Approximate values from a learned model for real and hypothetical materials (not first-principles results)

crystal; space group; case; functional; remark; result
ZrNiP; Pnma; Ni and Zr on each other's sites, charge: 0; ML-r²SCAN; -; energy to exchange two nearby atoms 3.50 eV
amorphous Hf91La9 oxynitride with 22% N; -; -; ML-r²SCAN+rVV10; a learned potential made the glass; formation energy -3.28 eV/atom
RhO2 deposited on Si(110), with segregated La; -; -; ML-r²SCAN with HSE06 band edges; this method failed a lab check; electron barrier 0.57 eV
CrNi5S4Br2O14; #2; -; ML-r²SCAN+U; -; energy of formation -1.29 eV/atom
amorphous zirconium silicon hafnium oxynitride (Si/(Zr+Si+Hf) = 0.23, Hf/(Zr+Si+Hf) = 0.13, N/(N+O) = 0.28); -; -; ML-r²SCAN+rVV10; a learned potential made the glass; formation energy -2.91 eV/atom
CaNpCuTeS2; #63; -; ML-r²SCAN; -; hole mass 1.04 m_e
La2FePd3As4; #119; La–Pd antisite pair, charge: 0; ML-r²SCAN; -; energy to exchange two nearby atoms 3.32 eV
Ba2PdY; #160; -; ML-r²SCAN+rVV10; -; energy of formation -0.34 eV/atom
Sr0.5Pb0.5Hf0.25Ti0.75O3/LaScO3 interface, strained to BaSnO3 (001); -; -; an ML model of a dielectric-dependent hybrid + spin-orbit coupling; this method failed a lab check; hole barrier from the first layer into the second 0.79 eV
Zn3Fe11CuNiN13; P1; -; ML-r²SCAN; -; energy of formation -0.07 eV/atom
In0.375Ga0.625As/Al0.1875Ga0.8125As0.375P0.625 interface, strained to Ge (110); -; -; ML-HSE06 + spin-orbit coupling; this method failed a lab check; hole barrier from the first layer into the second 0.50 eV
Pm-3m Ti3InN(111) on I41/a SrWO4(101); -; -; ML-r²SCAN+rVV10; this method failed a lab check; work of separation 1.17 J/m²